Rough figures, taken from calculations and perturbed at random.

This section concerns Sr on Hf's site next to Ta on Hf's site in HfO2 (Pca21) (remark: some electrons of Sr_Hf–Ta_Hf(-4) may be the host's own), whose metastable charge-state transition level (4-/3-) under the CBM in approximate HSE06 is 0.99 eV.
Based on approximate HSE06, the metastable charge-state transition level (3+/4+) under the CBM for interstitial lithium adjacent to a sulfur dopant on an oxygen site in monoclinic gallium sesquioxide is estimated at 4.36 eV.
Approximate HSE06 predicts the metastable charge-state transition level (3+/4+) under the CBM for a titanium dopant on a hafnium site adjacent to a nitrogen dopant on an oxygen site in ferroelectric orthorhombic hafnium(IV) oxide to be about 5.53 eV.
For a tantalum dopant on a hafnium site in monoclinic ordered Hf0.5Zr0.5O2 (Pc, ordered alloy) (remark: some electrons of Ta_Hf(-3) may be the host's own), approximate HSE06 gives the metastable charge-state transition level (3-/2-) under the CBM as about 0.78 eV.
Note that the approximate HSE06 metastable charge-state transition level (0/+) under the CBM for a titanium dopant on a hafnium site adjacent to a carbon dopant on an oxygen site in monoclinic hafnium(IV) oxide (P21/c) is about 2.74 eV.
Question: For a strontium monovacancy adjacent to a niobium dopant on a titanium site in tetragonal strontium titanium trioxide (remark: sensitive to the host's soft mode; the perfect host can distort, which the reference lacks), what is the metastable charge-state transition level (-/0) under the CBM in approximate HSE06? Answer: about 2.8 eV.
For a scandium dopant on a hafnium site adjacent to a scandium dopant on a hafnium site in monoclinic ordered Hf0.5Zr0.5O2 (Pc, ordered alloy), the metastable charge-state transition level (2-/-) under the CBM at the approximate HSE06 level of theory is 4.47 eV.
With approximate HSE06, the metastable charge-state transition level (0/+) under the CBM for an arsenic dopant on a silicon site in α-quartz silicon(IV) oxide (P3221) is about 2.98 eV.
